ML estimates.

When Si0.0625Ge0.9375/Si0.4375Ge0.5625 on Si0.5Ge0.5(001) is calculated with ML-HSE06+SOC (remark: this method failed a lab check), the hole barrier from the first layer into the second is 0.4 eV.
When the junction between SiGe (Ge fraction 0.25) and Si, coherently strained to (001)-oriented GaAs is calculated with ML-HSE06+SOC (remark: this method failed a lab check), the hole barrier from the first layer into the second is 0.1 eV.
When Al0.125Ga0.875N/Mg0.0625Zn0.9375O on GaN(0001) is calculated with ML-HSE06+SOC (remark: this method failed a lab check), the hole barrier from the first layer into the second is -0.1 eV.
We ran ML-HSE06+SOC on the junction between In$_{0.6875}$Al$_{0.3125}$As$_{0.875}$P$_{0.125}$ and HgZnTe (Hg fraction 0.0625), coherently strained to (001)-oriented In$_{0.8125}$Ga$_{0.1875}$P (remark: this method failed a lab check) and found that its hole barrier from the first layer into the second is -0.4 eV.
When In0.5625Al0.4375As/In0.5Al0.25Ga0.25As on InP(110) is calculated with ML-HSE06+SOC (remark: this method failed a lab check), the hole barrier from the first layer into the second is -0.1 eV.
We ran ML-HSE06+SOC on the junction between Ge and MgSTe (Te fraction 0.0625), coherently strained to (001)-oriented Si$_{0.125}$Ge$_{0.875}$ (remark: this method failed a lab check) and found that its hole barrier from the first layer into the second is 2.3 eV.
We ran ML-HSE06+SOC on the junction between InAlAs (In fraction 0.0625) and HgMgS (Hg fraction 0.375), coherently strained to (110)-oriented GaSb (remark: this method failed a lab check) and found that its hole barrier from the first layer into the second is 1.1 eV.
We ran ML-HSE06+SOC on the junction between In$_{0.4375}$Ga$_{0.5625}$As$_{0.625}$P$_{0.375}$ and AlGaAs (Al fraction 0.5), coherently strained to (001)-oriented InP (remark: this method failed a lab check) and found that its hole barrier from the first layer into the second is 0.0 eV.